Surrogate-model predictions

Compound; Method; Remark; Work of separation [J m⁻²]
I-42d CuInTe2(001) on P63/mmc BaAgP(10-10); ML-estimated r2SCAN+rVV10; -; 1.1
K(110)/W₂B(101); ML-estimated r2SCAN+rVV10; this method has passed no lab check, and failed one on pairs that react; 1.2
TaO₂(100) (P4₂/mnm) on a SnTe(100) (Fm-3m) substrate; ML-estimated r2SCAN+rVV10; this method failed a lab check: work of separation; 0.4
P63/m Nb3S4(10-10) on Pnma TcP3(100); ML-estimated r2SCAN+rVV10; this method failed a lab check: work of separation; 1.6
Im-3m Nb(110) on P4/mmm Ba2Nb5O9(001); ML-estimated r2SCAN+rVV10; -; 2.2
Ni(111) (Fm-3m) on a GaN(111)B (F-43m) substrate; ML-estimated r2SCAN+rVV10; this method failed a lab check: work of separation; 3
P42/nmc HfO2(001) on I-42d AgInSe2(110); ML-estimated r2SCAN+rVV10; -; 0.5
ScAl₃(111) (Pm-3m) on a Ti₃InN(100) (Pm-3m) substrate; ML-estimated r2SCAN+rVV10; -; 2.7
Zr₅Ge₃(10-10) (P6₃/mcm) on a Ca₄Bi₂O(001) (I4/mmm) substrate; ML-estimated r2SCAN+rVV10; this method failed a lab check: work of separation; 1.5
V₃Sb(100) (Pm-3n) on a TaAs₂(20-1) (C2/m) substrate; ML-estimated r2SCAN+rVV10; -; 3
Pnma Ni2Si(101) on P42/mnm MgH2(101); ML-estimated r2SCAN+rVV10; this method failed a lab check: work of separation; 1.9
P63/mmc MnAs(10-10) on Fd-3m Si(110); ML-estimated r2SCAN+rVV10; this method failed a lab check: work of separation; 2.3